Predictions of a model fitted to DFT for possibly hypothetical materials (not first-principles results):

Al$_{0.8125}$In$_{0.1875}$Sb/InP heterojunction on a (001) InP substrate by ML-HSE06 + spin-orbit coupling => estimated bandgap of InP 1.4 eV
LaSc$_{2}$As$_{3}$ in P$\bar{3}$m1, no. 164 by ML-r2SCAN+rVV10 => visible light transmission (VLT) through a 10 nm film 35 %
Ba$_{4}$Au$_{4}$Sn in I4/mmm, no. 139 by ML-r2SCAN+rVV10 => Young's modulus (Y) 39 GPa
Ag$_{4}$Zn$_{2}$In in P1, no. 1 by ML-r2SCAN => density ρ 9 g/cm^3